Machine-learning estimates, not calculations

Task: estimate the ML-r²SCAN+rVV10 result for Pm-3m ThRh3(110) on P-6m2 WN(0001).
Answer: work of separation per unit area 5.65 J m⁻²

Q: What does ML-r²SCAN+rVV10 give for I4/mcm Hf2Si(211) on C2/m Ga2O3(100) (remark: this method failed a lab check: work of separation)?
A: The work of separation per unit area is 1.58 J m⁻².